ML-r2SCAN meta-GGA predicts that Ca16Mg5ZnAsRh2 in F-43m has a reflectance at a wavelength of 633 nm of 64.1 %. ML-r2SCAN + spin-orbit coupling gives Ca2NAt in R-3m a k-linear conduction-band spin-splitting coefficient of 0.0000 eV Å. ML-r2SCAN meta-GGA gives Cu4Ta4Ge7 in I4/mmm an unscreened intraband plasma energy of 2.89 eV. ML-r2SCAN meta-GGA gives La5Al3 in P63/mcm a cohesive energy per atom with spin-orbit coupling (SOC) of 3.97 eV per atom. ML-HSE06 hybrid DFT gives a molybdenum-on-chlorine substitution in Nb2Cs5S4Cl9 in Immm (remark: further charges may be stable) a (0/−1) charge transition level below the CBM of 0.93 eV. ML-r2SCAN+rVV10 gives RhAl3Te8 in C2/m an ε″ (interband, 1 eV) of 13.2. ML-r2SCAN+U predicts that Co4Cu3GdO12 in Im-3 has an isochoric specific heat capacity (298 K) of 0.453 kJ/(kg K). ML-r2SCAN meta-GGA gives the (11-20) face of MgAgCl3 in R-3c (from the bulk band edges) an E_vac − E_CBM of 3.60 eV. ML-r2SCAN meta-GGA gives Zn4MoAl in F-43m a v_t of 3.41 km s⁻¹. ML-r2SCAN meta-GGA gives the (101) face of Sr2GeS4 in P2_1/m an estimated surface band gap of 2.70 eV. ML-r2SCAN shifted to the HSE06 gap predicts that W2La2Ba3K4O14 in P-3m1 has a long-wavelength refractive index of 1.95. ML-HSE06 hybrid DFT predicts that HgIn2TeSe3 in P1 has a birefringence Δn of 0.069. ML-r2SCAN+rVV10 gives HfTl2O3 in P2_1/c a universal anisotropy factor A_U of 2.32. ML-r2SCAN meta-GGA gives Ca2Mn2As7Ir3Pd6 in P-4m2 a largest spin magnetic moment in an atom-centered sphere of 3.95 μ_B. ML-r2SCAN meta-GGA gives CoSrSe4 in Cmcm an unscreened intraband plasma energy of 3.14 eV. ML-r2SCAN meta-GGA predicts that MgB2C2 in Pnnm (at T = 300 K) has a wave-like tunneling share of κ_L in percent of 0.9. ML-r2SCAN + spin-orbit coupling predicts that BiTe2Br4 in P-1 has an energy separation of the spin-split conduction bands of 0.0 meV. ML-r2SCAN meta-GGA gives BiSnN4 in Pbcm an elastic constant C44 of 37.1 GPa. ML-r2SCAN meta-GGA predicts that TaV2B6 in P6/mmm has a largest principal plasma frequency of 6.18 eV. ML-r2SCAN+U gives WMoNi2Cr2O11 in P2_1/c a Debye temperature θ_D from the average phonon frequency of 758 K. ML-r2SCAN meta-GGA predicts that Al8WHf3 in R3m has a lowest plasmon energy of 17.7 eV. ML-r2SCAN+U and HSE06 gives SnMnCO6 in P4_2nm a magnitude of the hydrostatic piezoelectric coefficient d_h of 0.22 pC/N. ML-r2SCAN+rVV10 gives the (10-12) face of HfNaCsBr6 in P-31c (from the bulk band edges) an E_vac − E_CBM of 3.07 eV. ML-r2SCAN meta-GGA gives Au3AgZr2 in P-1 an elastic constant C11 of 206 GPa. ML-r2SCAN meta-GGA gives Zn4Rh2Mg3 in C2/m a vibrational Helmholtz free energy at 50 K of 31.4 meV per atom. ML-r2SCAN+rVV10 gives Sc2PTe6 in C2/m a resistivity–mean free path product (ρλ) of 37.9 ×10⁻¹⁶ Ω m². ML-r2SCAN meta-GGA gives Ta2InSe4 in R-3m an ε″ (interband, 1 eV) of 8.4. ML-r2SCAN meta-GGA predicts that Ca2Pd3O8 in C2/m (at 300 K) has a 90% quantile of the κ_L-weighted phonon frequency distribution of 176 1/cm. ML-r2SCAN meta-GGA gives ZnCu2PtHf4 in Cm a formation energy per atom including spin-orbit coupling of -0.40 eV per atom. ML-r2SCAN + spin-orbit coupling predicts that Pb3Ba2O8 in C2/m has a spin splitting of the valence band of 0.00 meV. ML-r2SCAN+rVV10 predicts that Zr2VTe6 in C2/m has an average speed of sound of 1.74 km s⁻¹. ML-r2SCAN+rVV10 predicts that In2SrBa2As4 in R3 (at T = 300 K) has a 90% quantile of the κ_L-weighted phonon frequency distribution of 80 1/cm.